formula, space group, case, method, remark, result
Li2Se(111) (Fm-3m)/SrF2(111) (Fm-3m) heterojunction, -, -, ML-r²SCAN+rVV10 with HSE06 band edges, -, valence offset (film less substrate) 4.81 eV
Ca3Al2P4, C2/c, Mg substitutional on Al (Mg_Al), ML-r²SCAN with HSE06 band edges, further charges may be stable, transition level above valence band (0/-1) 0.03 eV
interface between ZrGe2 and ZnS(001), -, -, ML-r2SCAN, -, interface energy -0.24 J/m²
Bi2CoPdO6, P2_1/c, at T = 300 K, ML-r²SCAN+U, -, isotopically pure lattice thermal conductivity 2.61 W/(m K)